README: all listed values are machine-learned estimates of what the stated method would give and should not be cited as calculations or measurements. Some random noise has been added.

With exchange and correlation described by estimated r²SCAN, the relaxed work of separation (cost per unit area of detaching the film, with the impurity on the more favourable face) for an overlayer of Sn(100) on C49-structured TiSi2(010) with 2.7e14 atoms/cm² of B at the buried interface (remark: not checked against measurements) is 1.28 J/m².
The entry for Bi on Se's site next to interstitial Mo in 2H-WSe2 (P63/mmc) records the estimated HSE binding energy for neutral defects (positive = bound) as 0.96 eV.
If estimated HSE is used for an extra S atom between lattice sites held at a vacancy decorated with four Mg on adjacent substitutional sites in Ge (remark: all defects neutral), the resulting interstitial trapping energy is 5.39 eV.
In the estimated HSE description of a pair made of a P atom occupying a Si lattice site and an Ag atom occupying a Ge lattice site (P(Si)–Ag(Ge)) in zinc-blende Si₀.₅Ge₀.₅ (atomically ordered alloy), the binding energy (positive if they attract) (between neutral defects) is 1.8 eV.
Question: For the Cu–Au complex (Cu(i)–Au(B)) in hexagonal BN, what is the binding energy (positive if they attract) (between neutral defects) in estimated HSE? Answer: about 5.38 eV.
